According to ML-r2SCAN+rVV10, MoS2 (0001) (P63/mmc) with a NbTe2 (20-1) (C2/m) overlayer, lattice match 2 (remark: this method failed a lab check) has a work of separation of 0.30 J/m².

According to ML-r2SCAN+rVV10, Fm-3m K2Pt(110) on I41md TaAs(001) (remark: this method failed a lab check) has a work of separation of 2.35 J/m².

According to ML-r2SCAN+rVV10, MgGeO3 (110) (C2/c) with a GaN (110) (F-43m) overlayer (remark: this method failed a lab check) has a work of separation of 1.30 J/m².

At the ML-r2SCAN+rVV10 level, Si2N2O (110) (Cmc21) with a RbCl (100) (Fm-3m) overlayer (remark: this method failed a lab check) shows a work of separation of 0.78 J/m².

According to ML-r2SCAN+rVV10, CeO2 (110) (Fm-3m) with a Co2FeAl (100) (Fm-3m) overlayer (remark: this method failed a lab check) has a work of separation of 2.42 J/m².

At the ML-r2SCAN+rVV10 level, Pnma TiSi(001) on P63/mmc WSe2(0001) (remark: this method failed a lab check) shows a work of separation of 0.55 J/m².

According to ML-r2SCAN+rVV10, Y2Ti2O7 (100) (Fd-3m) with a Na (110) (Im-3m) overlayer (remark: this method failed a lab check) has a work of separation of 0.97 J/m².

According to ML-r2SCAN+rVV10, P6/mmm VB2(10-12) on P43212 Cu2S(100) (remark: this method failed a lab check) has a work of separation of 2.70 J/m².

At the ML-r2SCAN+rVV10 level, R-3m NaInSe2(10-14) on P-3m1 Pd3P2S8(0001) (remark: this method failed a lab check) shows a work of separation of 0.16 J/m².

At the ML-r2SCAN+rVV10 level, ZrO2 (110) (Fm-3m) with a LaAlO3 (10-14) (R-3c) overlayer (remark: this method failed a lab check) shows a work of separation of 2.10 J/m².

At the ML-r2SCAN+rVV10 level, MgTe2 (100) (Pa-3) with a Ta4N5 (100) (I4/m) overlayer (remark: this method failed a lab check) shows a work of separation of 1.41 J/m².

At the ML-r2SCAN+rVV10 level, Zn2V2O7 (021) (C2/m) with a SrF2 (110) (Fm-3m) overlayer (remark: this method failed a lab check) shows a work of separation of 0.63 J/m².